Within ML-r²SCAN with HSE06 band edges, N at the O position in LiNb3O8 (lithium triniobate) [Cmcm] (at the allowed chemical potentials that minimize its formation energy) (remark: further charges may be stable) is found to have a formation energy with Fermi level at valence band top (charge -1) of 4.84 eV.
Within ML-r²SCAN with HSE06 band edges, the Ti vacancy in CaTiS3 (calcium titanium sulfide) [Pnma] (at the allowed chemical potentials that minimize its formation energy) (remark: further charges may be stable) is found to have a formation energy with Fermi level at valence band top (charge -1) of 3.10 eV.
Within ML-r²SCAN+rVV10 with HSE06 band edges, Ge on S's site in SrGeS3 [Pnma] (in the growth that favours it most) (remark: further charges may be stable) is found to have a formation energy with Fermi level at valence band top (charge -1) of 3.88 eV.
F at the Se position in Ga2SbAsSe2 [Pbam] (at the allowed chemical potentials that minimize its formation energy) was studied in ML-r²SCAN+rVV10 with HSE06 band edges (remark: further charges may be stable), where its formation energy with Fermi level at valence band top (charge -1) equals 2.26 eV.
F vacancy in Ba3Bi2F12 [P1] (in the growth that favours it most) was studied in ML-r²SCAN with HSE06 band edges (remark: further charges may be stable), where its formation energy with Fermi level at valence band top (charge -1) equals 6.52 eV.
Interstitial H in La4Al2O9 [P21/c] (in the growth that favours it most) was studied in ML-r²SCAN with HSE06 band edges (remark: further charges may be stable), where its formation energy with Fermi level at valence band top (charge -1) equals 5.06 eV.
Ni at the Sr position in SrMg3SiN4 [I41/a] (at the allowed chemical potentials that minimize its formation energy) was studied in ML-r²SCAN with HSE06 band edges (remark: further charges may be stable), where its formation energy with Fermi level at valence band top (charge -1) equals 4.24 eV.
Within ML-r²SCAN with HSE06 band edges, C at the As position in Hf2RhIrAs2 [Pm] (at the allowed chemical potentials that minimize its formation energy) (remark: further charges may be stable) is found to have a formation energy with Fermi level at valence band top (charge -1) of 5.39 eV.
Within ML-r²SCAN with HSE06 band edges, F at the O position in CaMg(CO3)2 (calcium magnesium dicarbonate) [R-3] (at the allowed chemical potentials that minimize its formation energy) (remark: further charges may be stable) is found to have a formation energy with Fermi level at valence band top (charge -1) of 6.98 eV.
Ge at the S position in AgBiP2S6 [P-1] (at the allowed chemical potentials that minimize its formation energy) was studied in ML-r²SCAN+rVV10 with HSE06 band edges (remark: further charges may be stable), where its formation energy with Fermi level at valence band top (charge -1) equals 2.83 eV.
Rh at the In position in AgZnInTe3 [Cm] (at the allowed chemical potentials that minimize its formation energy) was studied in ML-r²SCAN+rVV10 with HSE06 band edges (remark: further charges may be stable), where its formation energy with Fermi level at valence band top (charge -1) equals 2.22 eV.
Within ML-r²SCAN with HSE06 band edges, Mg at the Zn position in BeZnGe2As4 [I-4] (at the allowed chemical potentials that minimize its formation energy) (remark: further charges may be stable) is found to have a formation energy with Fermi level at valence band top (charge -1) of 2.20 eV.
Within ML-r²SCAN with HSE06 band edges, a Ta antisite on the Y site in YTaO4 (yttrium orthotantalate) [C2/c] (at the allowed chemical potentials that minimize its formation energy) (remark: further charges may be stable) is found to have a formation energy with Fermi level at valence band top (charge -1) of 7.53 eV.
Within ML-r²SCAN+rVV10 with HSE06 band edges, P on S's site in InAsS4 [I-4] (in the growth that favours it most) (remark: further charges may be stable) is found to have a formation energy with Fermi level at valence band top (charge -1) of 4.01 eV.
The In vacancy in AgInAl4Se8 [F-43m] (at the allowed chemical potentials that minimize its formation energy) was studied in ML-r²SCAN with HSE06 band edges (remark: further charges may be stable), where its formation energy with Fermi level at valence band top (charge -1) equals 2.09 eV.
Interstitial V in Mg4V2O9 [P-3c1] (in the growth that favours it most) was studied in ML-r²SCAN with HSE06 band edges (remark: further charges may be stable), where its formation energy with Fermi level at valence band top (charge -1) equals 5.82 eV.
Within ML-r²SCAN with HSE06 band edges, Mg at the Sc position in orthorhombic scandium(III) molybdate (at the allowed chemical potentials that minimize its formation energy) (remark: further charges may be stable) is found to have a formation energy with Fermi level at valence band top (charge -1) of 3.28 eV.
Nb on Te's site in TeO2 [C2/c] (in the growth that favours it most) was studied in ML-r²SCAN+rVV10 with HSE06 band edges (remark: further charges may be stable), where its formation energy with Fermi level at valence band top (charge -1) equals 5.61 eV.
Within ML-r²SCAN with HSE06 band edges, Ho at the Si position in Be7Si2O11 [P21] (at the allowed chemical potentials that minimize its formation energy) (remark: further charges may be stable) is found to have a formation energy with Fermi level at valence band top (charge -1) of 6.54 eV.
The H interstitial in ordered Mg0.5Hg0.25Zn0.25Se [I-42m] (at the allowed chemical potentials that minimize its formation energy) was studied in ML-r²SCAN+rVV10 with HSE06 band edges (remark: further charges may be stable), where its formation energy with Fermi level at valence band top (charge -1) equals 3.78 eV.
Within ML-r²SCAN with HSE06 band edges, Cr at the Al position in CsAl3As2Se2 [P-4m2] (at the allowed chemical potentials that minimize its formation energy) (remark: further charges may be stable) is found to have a formation energy with Fermi level at valence band top (charge -1) of 2.43 eV.
Within ML-r²SCAN with HSE06 band edges, an O self-interstitial in HfOS (hafnium oxysulfide) [P213] (at the allowed chemical potentials that minimize its formation energy) (remark: further charges may be stable) is found to have a formation energy with Fermi level at valence band top (charge -1) of 5.77 eV.
Within ML-r²SCAN+rVV10 with HSE06 band edges, F on S's site in AuSF [P21/m] (in the growth that favours it most) (remark: further charges may be stable) is found to have a formation energy with Fermi level at valence band top (charge -1) of 3.05 eV.
Within ML-r²SCAN+rVV10 with HSE06 band edges, Ga at the Si position in SiB2S [I-42d] (at the allowed chemical potentials that minimize its formation energy) (remark: further charges may be stable) is found to have a formation energy with Fermi level at valence band top (charge -1) of 1.58 eV.
Interstitial Si in CdSiNa2 [I-42d] (in the growth that favours it most) was studied in ML-r²SCAN with HSE06 band edges (remark: further charges may be stable), where its formation energy with Fermi level at valence band top (charge -1) equals 2.89 eV.
F at the Se position in MgSe (magnesium selenide) [P63mc] (at the allowed chemical potentials that minimize its formation energy) was studied in ML-r²SCAN+rVV10 with HSE06 band edges (remark: further charges may be stable), where its formation energy with Fermi level at valence band top (charge -1) equals 5.25 eV.
A Na antisite on the Ta site in NaTa3O8 [C2/c] (at the allowed chemical potentials that minimize its formation energy) was studied in ML-r²SCAN with HSE06 band edges (remark: further charges may be stable), where its formation energy with Fermi level at valence band top (charge -1) equals 7.57 eV.
Within ML-r²SCAN with HSE06 band edges, an O self-interstitial in GaTi15O32 [Pm] (at the allowed chemical potentials that minimize its formation energy) (remark: further charges may be stable) is found to have a formation energy with Fermi level at valence band top (charge -1) of 3.93 eV.
Within ML-r²SCAN+rVV10 with HSE06 band edges, C at the Sb position in SrAlSbTe [R3m] (at the allowed chemical potentials that minimize its formation energy) (remark: further charges may be stable) is found to have a formation energy with Fermi level at valence band top (charge -1) of 3.14 eV.
F on Se's site in Cd4TeSe3 [R3m] (in the growth that favours it most) was studied in ML-r²SCAN+rVV10 with HSE06 band edges (remark: further charges may be stable), where its formation energy with Fermi level at valence band top (charge -1) equals 2.40 eV.
Within ML-r²SCAN with HSE06 band edges, Pt at the O position in DyOF (dysprosium oxide fluoride) [R-3m] (at the allowed chemical potentials that minimize its formation energy) (remark: further charges may be stable) is found to have a formation energy with Fermi level at valence band top (charge -1) of 7.57 eV.
Within ML-r²SCAN with HSE06 band edges, Cr at the Zr position in La4Zr3O12 [P1] (at the allowed chemical potentials that minimize its formation energy) (remark: further charges may be stable) is found to have a formation energy with Fermi level at valence band top (charge -1) of 3.55 eV.